Estimates for ideal, clean interfaces

crystal  method  work of separation [J/m²]
HfMo2 (110)/LaPt2 (100)  estimated r2SCAN+rVV10  3.67
Pbcn W2C(111) on P4132 Mo3Al2C(100)  estimated r2SCAN+rVV10  5.37
Pm-3m LaPd3(111) on Fm-3m Th(111)  estimated r2SCAN+rVV10  2.67
Ta (100)/TiAlN2 (001) [rock salt (100)]  estimated r2SCAN+rVV10  3.23